compound & symmetry & functional & remark & result \\
\hline
LaMnF₆ & P2₁/c & ML-r2SCAN and HSE06 & - & ε_s 9.4 \\
ordered Hg₀.₇₅Mg₀.₂₅Se & Cmmm & ML-HSE06 hybrid DFT & - & predicted VBM–CBM gap 0.00 eV \\
SrZr₀.₅Ti₀.₅O₃/PbHf₀.₂₅Ti₀.₇₅O₃ interface, pseudomorphic on PbZrO₃(001) & - & an ML model of a dielectric-dependent hybrid + SOC & this method failed a lab check & E_v(SrZr₀.₅Ti₀.₅O₃) - E_v(PbHf₀.₂₅Ti₀.₇₅O₃) -0.98 eV \\
Tl2PaCl6 & P21/c & ML-r2SCAN+U & - & hole mass 39 m_e \\